Output of a DFT surrogate for possibly hypothetical materials (not calculations).

tetragonal KCdSb (P4/nmm), K-on-Cd antisite defect (K$_\text{Cd}$) by ML-r2SCAN+rVV10 with HSE06 band edges (remark: further charges may be stable) => ε(0/1-) − E$_{v}$ 0.03 eV